A fitted model's guesses.

We ran ML-r2SCAN+rVV10 with HSE06 band edges on AlN (10-10) deposited on Cs2ZrCl6 (100) and found that its valence-band offset (film minus the substrate) is 1.8 eV. We ran ML-r2SCAN+rVV10 with HSE06 band edges on CuInS2 (101) deposited on SrSe (100), lattice match 2 and found that its valence-band offset (film minus the substrate) is 0.2 eV. We ran ML-r2SCAN+rVV10 with HSE06 band edges on Cs2TeCl6 (110) deposited on Ba3P14 (011) and found that its valence-band offset (film minus the substrate) is -1.6 eV. We ran ML-r2SCAN+rVV10 with HSE06 band edges on I4mm BaSrTi2O6(100) [perovskite (110)] on F-43m ZnSe(110) and found that its valence-band offset (film minus the substrate) is -2.5 eV. When MgAl2O4 (110) deposited on GaP (111)B, lattice match 2 is calculated with ML-r2SCAN+rVV10 with HSE06 band edges, the valence-band offset (film minus the substrate) is -3.2 eV. We ran ML-r2SCAN+rVV10 with HSE06 band edges on La2Hf2O7 (110) deposited on B6As (10-11) and found that its valence-band offset (film minus the substrate) is -1.3 eV. We ran ML-r2SCAN+rVV10 with HSE06 band edges on SrCaSn (101) deposited on SrTiO3 (100) and found that its valence-band offset (film minus the substrate) is 3.2 eV. We ran ML-r2SCAN+rVV10 with HSE06 band edges on PrBr3 (10-10) deposited on K2S (111) (remark: 4f levels left out) and found that its valence-band offset (film minus the substrate) is -3.2 eV.